Machine-learning estimates, not calculations

1. orthorhombic TiB(001) deposited on hexagonal NbSe<sub>2</sub>(0001): ML-estimated r2SCAN+rVV10 work per unit area to separate the interface into two free surfaces 2.3 J/m^2
2. I41/amd BaCu2O2(001) on F-43m InP(110): ML-estimated r2SCAN+rVV10 work per unit area to separate the interface into two free surfaces 1.1 J/m^2
3. Pm-3n Nb3Pt(100) on P21212 Pd7Se4(010): ML-estimated r2SCAN+rVV10 work per unit area to separate the interface into two free surfaces 4.1 J/m^2
4. orthorhombic ScSi(111) deposited on tetragonal Ta<sub>2</sub>Ni(110): ML-estimated r2SCAN+rVV10 work per unit area to separate the interface into two free surfaces 3.8 J/m^2
5. cubic LaPb<sub>3</sub>(100) deposited on tetragonal BaCu<sub>2</sub>O<sub>2</sub>(001): ML-estimated r2SCAN+rVV10 (remark: this method failed a lab check: work of separation) work per unit area to separate the interface into two free surfaces 1.6 J/m^2
6. P63/mmc Re(10-10) on P4/mmm FePt(001): ML-estimated r2SCAN+rVV10 work per unit area to separate the interface into two free surfaces 5.3 J/m^2
7. cubic Mg<sub>3</sub>P<sub>2</sub>(110) deposited on orthorhombic SrGd<sub>2</sub>O<sub>4</sub>(001): ML-estimated r2SCAN+rVV10 work per unit area to separate the interface into two free surfaces 1 J/m^2
8. cubic TbMg(100) deposited on monoclinic ZrSe<sub>3</sub>(001): ML-estimated r2SCAN+rVV10 (remark: this method failed a lab check: work of separation) work per unit area to separate the interface into two free surfaces 2.9 J/m^2
9. cubic Ac(111) deposited on cubic Ti<sub>3</sub>InN(100): ML-estimated r2SCAN+rVV10 work per unit area to separate the interface into two free surfaces 2 J/m^2
10. cubic HoTe(100) deposited on cubic CaSe(100): ML-estimated r2SCAN+rVV10 (remark: this method failed a lab check: work of separation) work per unit area to separate the interface into two free surfaces 0.9 J/m^2
11. Cmcm ZrSi(010) on I-42m Cu2HgGeS4(110): ML-estimated r2SCAN+rVV10 (remark: this method failed a lab check: work of separation) work per unit area to separate the interface into two free surfaces 1.5 J/m^2
12. cubic NbC(100) deposited on trigonal Ni<sub>2</sub>In<sub>3</sub>(0001): ML-estimated r2SCAN+rVV10 work per unit area to separate the interface into two free surfaces 1.3 J/m^2
13. Fm-3m AcH2(111) on P63/mmc Ti2GaN(0001): ML-estimated r2SCAN+rVV10 work per unit area to separate the interface into two free surfaces 2.3 J/m^2
14. cubic Rb<sub>2</sub>S(110) deposited on rhombohedral SbI<sub>3</sub>(01-12): ML-estimated r2SCAN+rVV10 work per unit area to separate the interface into two free surfaces 0.6 J/m^2
15. cubic Fe<sub>3</sub>O<sub>4</sub>(100) deposited on trigonal TiS<sub>2</sub>(0001): ML-estimated r2SCAN+rVV10 (remark: this method failed a lab check: work of separation) work per unit area to separate the interface into two free surfaces 1.1 J/m^2
16. monoclinic TaSe<sub>3</sub>(001) deposited on monoclinic Pt<sub>3</sub>Si(11-1): ML-estimated r2SCAN+rVV10 work per unit area to separate the interface into two free surfaces 1.3 J/m^2
17. Bi(0001)/rock salt-type KCl(001): ML-estimated r2SCAN+rVV10 (remark: this method failed a lab check: a work of adhesion's change between two substrates) reversible work per unit area to separate the interface into two free surfaces 0.2 J/m^2
18. cubic K(110) deposited on hexagonal MoP(0001): ML-estimated r2SCAN+rVV10 work per unit area to separate the interface into two free surfaces 1.6 J/m^2
19. Cmcm Zr3AlN(001) on Imma BaAg2(011): ML-estimated r2SCAN+rVV10 work per unit area to separate the interface into two free surfaces 1.8 J/m^2
20. orthorhombic Ni<sub>2</sub>Si(001) deposited on cubic Bi<sub>2</sub>Ir<sub>2</sub>O<sub>7</sub>(110): ML-estimated r2SCAN+rVV10 work per unit area to separate the interface into two free surfaces 3.3 J/m^2
21. Pnma HfSi(210) on R-3m NaYS2(0001): ML-estimated r2SCAN+rVV10 (remark: this method failed a lab check: work of separation) work per unit area to separate the interface into two free surfaces 0.3 J/m^2
22. cubic Cs<sub>2</sub>ZrCl<sub>6</sub>(110) deposited on tetragonal Ba<sub>2</sub>ZrS<sub>4</sub>(001): ML-estimated r2SCAN+rVV10 work per unit area to separate the interface into two free surfaces 0.2 J/m^2
23. orthorhombic IrSi(011) deposited on hexagonal FeSn(10-10): ML-estimated r2SCAN+rVV10 work per unit area to separate the interface into two free surfaces 2.6 J/m^2
24. P3121 Te(10-10) on I-42d CuAlTe2(110): ML-estimated r2SCAN+rVV10 work per unit area to separate the interface into two free surfaces 0.4 J/m^2